Values estimated by a neural network for materials that may not exist (not calculations)

We ran ML-DFT (r2SCAN) on Cu9Ga3Ac2 (P-3m1) and found that its α_s (opaque sample) is 33.6 %.